ML-r²SCAN, quasi-harmonic to first order gives Sc3Ga2Os4 in #12 a mean linear thermal expansion coefficient at 300 K from r2SCAN of 7.4 ppm/K. ML-r²SCAN+rVV10, quasi-harmonic to first order gives Ti2TeRhSe3 in #143 a mean linear thermal expansion coefficient at 300 K from r2SCAN of 11.7 ppm/K. ML-DFT-r2SCAN gives Cs4SnO4 in #218 an average linear thermal expansion coefficient at 300 K of 22.1 ppm/K. ML-r²SCAN+rVV10, quasi-harmonic to first order gives KDyBeTe3 in #63 a mean linear thermal expansion coefficient at 300 K from r2SCAN of 20.5 ppm/K. ML-r²SCAN, quasi-harmonic to first order predicts that MgNiPt2 in #139 has a mean linear thermal expansion coefficient at 300 K from r2SCAN of 11.7 ppm/K. ML-DFT-r2SCAN predicts that phosphorus tetroxide in #15 has an average linear thermal expansion coefficient at 300 K of 14.5 ppm/K. ML-r²SCAN, quasi-harmonic to first order gives Ge15Sb14O51 in #129 a mean linear thermal expansion coefficient at 300 K from r2SCAN of 5.6 ppm/K. ML-r²SCAN, quasi-harmonic to first order gives IrInSn3 in #51 a mean linear thermal expansion coefficient at 300 K from r2SCAN of 12.7 ppm/K. ML-r²SCAN, quasi-harmonic to first order gives perovskite erbium nickelate in #62 a mean linear thermal expansion coefficient at 300 K from r2SCAN of 8.3 ppm/K. ML-r²SCAN, quasi-harmonic to first order predicts that Th2Be3ZnTe8 in #63 has a mean linear thermal expansion coefficient at 300 K from r2SCAN of 11.7 ppm/K. ML-r²SCAN, quasi-harmonic to first order predicts that RaSiO3 in #62 has a mean linear thermal expansion coefficient at 300 K from r2SCAN of 12.1 ppm/K. ML-r²SCAN, quasi-harmonic to first order gives LuTa2 in #13 a mean linear thermal expansion coefficient at 300 K from r2SCAN of 7.1 ppm/K. ML-DFT-r2SCAN gives Hf4C3O in #221 an average linear thermal expansion coefficient at 300 K of 6.2 ppm/K. ML-r²SCAN, quasi-harmonic to first order predicts that Sc2Tc3Sn in #166 has a mean linear thermal expansion coefficient at 300 K from r2SCAN of 8.1 ppm/K. ML-DFT-r2SCAN gives europium selenide in #194 an average linear thermal expansion coefficient at 300 K of 14.8 ppm/K. ML-r²SCAN, quasi-harmonic to first order predicts that MgS2O3 in #62 has a mean linear thermal expansion coefficient at 300 K from r2SCAN of 14.2 ppm/K.